Q: What does ML-r2SCAN and PBEsol+U give for SnZnSrSe4 [I222]?
A: The ε(0) is 12.

Q: What does ML-r2SCAN+U and PBEsol+U give for C5H6MnN2O6 [P21/c]?
A: The ε(0) is 5.3.

Q: What does ML-r2SCAN+U and HSE06 give for Fe5K17O16 [Cm]?
A: The ε(0) is 9.

Task: estimate the ML-r2SCAN result for RbCsSi4O9 [P3m1].
Answer: ε(0) 7

Task: estimate the ML-r2SCAN result for V3K3O8 [R3].
Answer: ε(0) 11

Task: estimate the ML-r2SCAN result for Zn3K2SiAs4 [C222].
Answer: ε(0) 15

Task: estimate the ML-r2SCAN result for PdCdSm2O6 [P21/c].
Answer: ε(0) 19

Task: estimate the ML-r2SCAN+U and HSE06 result for MnSrTeO6 [P312].
Answer: ε(0) 10

Q: What does ML-r2SCAN and r2SCAN+rVV10 give for Zn3Mg4Ba8S15 [P21]?
A: The ε(0) is 12.

Q: What does ML-r2SCAN give for Ba2Ta2Sn3O11 [P1]?
A: The ε(0) is 35.

Q: What does ML-r2SCAN+U and r2SCAN+U+rVV10 give for GaN2O5 [P-3m1]?
A: The ε(0) is 7.

Q: What does ML-r2SCAN give for Cs3BaCaMg2HgF13 [R3m]?
A: The ε(0) is 10.

Q: What does ML-r2SCAN give for Se2SnO4 [Pnma]?
A: The ε(0) is 12.

Q: What does ML-r2SCAN and r2SCAN+rVV10 give for In4ScKSe8 [Cmm2]?
A: The ε(0) is 12.

Task: estimate the ML-r2SCAN result for Fe2HfBa2O2F9 [P-1].
Answer: ε(0) 13

Q: What does ML-r2SCAN and r2SCAN+rVV10 give for Sr2Ag2SeS2 [R3]?
A: The ε(0) is 13.

Q: What does ML-r2SCAN give for Cs3VO8Ti [Cm]?
A: The ε(0) is 8.

Task: estimate the ML-HSE06 result for Ti2SrO5 [C2].
Answer: ε(0) 42

Task: estimate the ML-r2SCAN result for paraelectric Sn2P2S6.
Answer: ε(0) 37

Q: What does ML-r2SCAN give for Sc4TeO8 [Pc]?
A: The ε(0) is 21.

Q: What does ML-r2SCAN+U and HSE06 give for CuF2 [Pa-3]?
A: The ε(0) is 7.

Task: estimate the ML-r2SCAN0 result for GaGeSbO6 [P42nm].
Answer: ε(0) 11

Task: estimate the ML-r2SCAN result for Ce9In3Ga4S24 [P21/c].
Answer: ε(0) 19

Task: estimate the ML-r2SCAN result for SnMg2Y2Ge2Te10 [P21/c].
Answer: ε(0) 19

Q: What does ML-r2SCAN give for BeCs4H6 [Cm]?
A: The ε(0) is 8.

Task: estimate the ML-r2SCAN and HSE06 result for RuKF7 [Imma].
Answer: ε(0) 5.2

Task: estimate the ML-r2SCAN result for Ca2Y2O5 [Pbam].
Answer: ε(0) 16

Q: What does ML-r2SCAN give for V2Ba3Li2O7Cl4 [C2/m]?
A: The ε(0) is 11.

Task: estimate the ML-r2SCAN result for AlIn2P3 [Cmc21].
Answer: ε(0) 11

Q: What does ML-PBEsol+U give for PbNBr [P4/nmm]?
A: The ε(0) is 33.

Task: estimate the ML-r2SCAN result for Ir2Cr3KS8 [C2/m].
Answer: ε(0) 14

Task: estimate the ML-r2SCAN and r2SCAN+rVV10 result for Ga2CdSe4 [R3].
Answer: ε(0) 10